{"compound": "glassy P-Ga-Pb-O (cation ratio P:Ga:Pb = 70:23:7)", "method": "ML-r2SCAN", "remark": "a learned potential made the glass", "static k value": 6.06}
{"compound": "Cs5Zr12O32", "space_group": "C2/m", "method": "ML-r2SCAN", "shear modulus [GPa]": 25.5}
{"compound": "amorphous SiO2/HfO2 interface with 3.6×10¹⁴ cations per cm² (50% Ga, 50% Y) added as an oxide layer", "method": "ML-r2SCAN", "remark": "a learned potential made the glass; this method failed a lab check; the HfO2 is largely crystalline", "Vt shift [V]": -0.173}
{"compound": "Li4Y3Np2GeF23", "space_group": "P6322", "system": "v_F", "method": "ML-HSE06", "remark": "further charges may be stable", "acceptor ionization energy (0/−) [eV]": 3.62}
{"compound": "Li2RaGeS4 (001) surface", "space_group": "I-42m", "method": "ML-r2SCAN", "γ_surf [J m⁻²]": 0.51}
{"compound": "Ba2CaSi3Pt3 (100) surface", "space_group": "I-4m2", "method": "an ML model of the study of adsorption in HSE06 (starting from r2SCAN's structures)", "energy of adsorption of CO from the Heyd–Scuseria–Ernzerhof (HSE06) functional [eV]": -1.32}
{"compound": "amorphous Ge4Sb8As77S11", "method": "ML-r2SCAN+D3", "remark": "a learned potential made the glass", "formation energy per atom (ΔEf) [eV/atom]": 0.05}
{"compound": "Al0.1875Ga0.8125N/In0.3125Al0.6875N on AlN(0001)", "method": "ML-HSE06 + spin-orbit coupling", "remark": "this method failed a lab check", "ΔEc (In0.3125Al0.6875N relative to Al0.1875Ga0.8125N) [eV]": -0.55}
{"compound": "Al0.3125Ga0.6875As0.6875Sb0.3125/Hg0.125Mg0.875S0.3125Se0.6875 heterostructure on a (110) InP substrate", "method": "ML-HSE06 + spin-orbit coupling", "remark": "this method failed a lab check", "ΔEv (Al0.3125Ga0.6875As0.6875Sb0.3125 relative to Hg0.125Mg0.875S0.3125Se0.6875) [eV]": 1.87}
{"compound": "TiSe2/ML MoTe2", "method": "ML-r2SCAN+rVV10", "work of separation without relaxation [J m⁻²]": 0.30}
{"compound": "Rh2ZnIn5", "space_group": "P42/m", "system": "(121) surface", "method": "ML-RPBE", "E_ads(S) from RPBE [eV]": -0.84}
{"compound": "TiMo2GaC2", "space_group": "P63/mmc", "method": "ML-r2SCAN", "shear modulus [GPa]": 136}